Values estimated by a neural network:

Within ML-r2SCAN+rVV10, Cl2H8N4NiS2Si2 (space group Cc, No. 9) is found to have an estimated volume deformation potential of the minimum direct band gap of 0.56 eV.
BaC(AsO4)2 (space group C2/m) was studied in ML-r2SCAN meta-GGA, where its estimated volume deformation potential of the minimum direct band gap equals -1.87 eV.
SrMg8Sb6 (space group R-3) was studied in ML-r2SCAN+rVV10, where its estimated volume deformation potential of the minimum direct band gap equals 0.35 eV.
AgF6HfNa (space group P-31c, No. 163) was studied in ML-r2SCAN meta-GGA, where its estimated volume deformation potential of the minimum direct band gap equals 1.44 eV.
LiHfMgScTeO8 (space group P-1) was studied in ML-r2SCAN meta-GGA, where its estimated volume deformation potential of the minimum direct band gap equals -5.06 eV.
Within ML-r2SCAN+rVV10, CaI2 (space group P-3m1, No. 164) is found to have an estimated volume deformation potential of the minimum direct band gap of 2.04 eV.
H7Li3Os (space group Cm, No. 8) was studied in ML-r2SCAN meta-GGA, where its estimated volume deformation potential of the minimum direct band gap equals -0.16 eV.
Cl9KLiNb3 (space group P-1, No. 2) was studied in ML-r2SCAN meta-GGA, where its estimated volume deformation potential of the minimum direct band gap equals 0.31 eV.